crystal	symmetry	functional	ΔH_f [eV/atom]
Mn3Ni9Sn3AsRh2	P4mm	ML-DFT-r2SCAN	-0.24